Estimated by a model fitted to DFT

| compound | method | remark | work of separation W_sep [J/m2] |
|---|---|---|---|
| fcc Pd(111)/cubic Ag₂O(100) stack | ML-estimated r²SCAN+rVV10 | this method failed a lab check: work of separation | 2.5 |
| R-3m CuGaO2(01-12) on Fm-3m CrN(100) | ML-estimated r²SCAN+rVV10 | - | 2.4 |
| rutile CoF₂(110)/orthorhombic BaAu₂P₄(001) stack | ML-estimated r²SCAN+rVV10 | - | 0.8 |
| Fm-3m Au(110) on R-3m PdCoO2(0001) | ML-estimated r²SCAN+rVV10 | - | 3.2 |